Estimates from a network trained on simulations for materials that may not exist (not first-principles results)

ML-r²SCAN run on BaY6Si3Al6O24F2 (space group P3m1) finished: Debye temp. (from avg. phonon frequency) = 826 K